Estimated by a model fitted to DFT

{"compound": "cubic TbHg (110) on top of hexagonal LaGa₂ (0001)", "method": "ML-r²SCAN+rVV10", "work of separation [J/m²]": 2.09}
{"compound": "P63/mmc PtSb(10-11) on C2/m HgCdO2(11-1)", "method": "ML-r²SCAN+rVV10", "remark": "this method failed a lab check: work of separation", "work of separation [J/m²]": 1.1}
{"compound": "Fm-3m TaC(100) on R-3m MgCN2(01-12)", "method": "ML-r²SCAN+rVV10", "remark": "this method failed a lab check: work of separation", "work of separation [J/m²]": 1.1}
{"compound": "Pm-3m FeCo(110) on Pbcm CaNb2O4(010)", "method": "ML-r²SCAN+rVV10", "remark": "this method failed a lab check: work of separation", "work of separation [J/m²]": 1.33}
{"compound": "hexagonal Sm (0001) on top of hexagonal Nb₄AlC₃ (0001)", "method": "ML-r²SCAN+rVV10", "work of separation [J/m²]": 3.24}
{"compound": "cubic CdF₂ (111) on top of orthorhombic Bi₂O₂S (110)", "method": "ML-r²SCAN+rVV10", "work of separation [J/m²]": 0.44}
{"compound": "tetragonal Ba₂Nb₅O₉ (001) on top of orthorhombic In₄Se₃ (010)", "method": "ML-r²SCAN+rVV10", "remark": "this method failed a lab check: work of separation", "work of separation [J/m²]": 0.58}
{"compound": "hexagonal Tb (0001) on top of hexagonal Nb₅N₆ (0001)", "method": "ML-r²SCAN+rVV10", "work of separation [J/m²]": 3.62}
{"compound": "rock-salt HoS (100) on top of bcc Ta (100)", "method": "ML-r²SCAN+rVV10", "work of separation [J/m²]": 2.22}
{"compound": "CsCl-type NdZn (100) on top of tetragonal NbP (001)", "method": "ML-r²SCAN+rVV10", "work of separation [J/m²]": 3.33}
{"compound": "fcc Th (100) on top of orthorhombic SrCO₃ (101)", "method": "ML-r²SCAN+rVV10", "remark": "this method failed a lab check: work of separation", "work of separation [J/m²]": 0.81}
{"compound": "cubic ZrMo₂ (110) on top of cubic AcH₂ (110)", "method": "ML-r²SCAN+rVV10", "work of separation [J/m²]": 2.27}
{"compound": "V-terminated V₃Si (111)–TiN (001) interface", "method": "ML-r²SCAN+rVV10", "remark": "this method has passed no lab check, and failed one on pairs that react", "work of separation [J/m²]": 2.99}
{"compound": "Fd-3m SrPd2(110) on Pm-3m TmIn3(110)", "method": "ML-r²SCAN+rVV10", "work of separation [J/m²]": 2.62}
{"compound": "cubic YbHg (111) on top of orthorhombic BaI₂ (001)", "method": "ML-r²SCAN+rVV10", "remark": "this method failed a lab check: work of separation", "work of separation [J/m²]": 0.75}
{"compound": "hexagonal WB₂ (101̄2) on top of cubic FeRh (100)", "method": "ML-r²SCAN+rVV10", "work of separation [J/m²]": 5.1}
{"compound": "bcc Nb (110) on top of tetragonal WSi₂ (001)", "method": "ML-r²SCAN+rVV10", "work of separation [J/m²]": 4.46}
{"compound": "bcc W (111) on top of cubic CoSi₂ (110)", "method": "ML-r²SCAN+rVV10", "work of separation [J/m²]": 4.41}
{"compound": "Fm-3m Co2MnSi(110) on P21/m Bi2In4S9(001)", "method": "ML-r²SCAN+rVV10", "remark": "this method failed a lab check: work of separation", "work of separation [J/m²]": 1.75}
{"compound": "MoB₂ (011̄2)–Na (110) interface", "method": "ML-r²SCAN+rVV10", "remark": "this method has passed no lab check, and failed one on pairs that react", "work of separation [J/m²]": 1.63}
{"compound": "body-centered tetragonal In (110) on top of cubic TmMg (100)", "method": "ML-r²SCAN+rVV10", "work of separation [J/m²]": 2.37}
{"compound": "tetragonal YSi₂ (001) on top of cubic LaRh₂ (100)", "method": "ML-r²SCAN+rVV10", "work of separation [J/m²]": 4}
{"compound": "Pnnm PtGe2(110) on Pa-3 PdAs2(100)", "method": "ML-r²SCAN+rVV10", "work of separation [J/m²]": 1.44}
{"compound": "413 MAX phase AlTi₄N₃ (0001) on top of tetragonal LaOBr (001)", "method": "ML-r²SCAN+rVV10", "remark": "this method failed a lab check: work of separation", "work of separation [J/m²]": 0.67}